Machine-learning estimates, not calculations

{"compound": "Cr3Si(111) (Pm-3n) covered by Ir4Si5(10-1) (P21/m)", "method": "estimated r2SCAN+rVV10", "W_sep [J m-2]": 4.13}
{"compound": "NiTe2(0001) (P-3m1) covered by Pt(100) (Fm-3m)", "method": "estimated r2SCAN+rVV10", "W_sep [J m-2]": 2.49}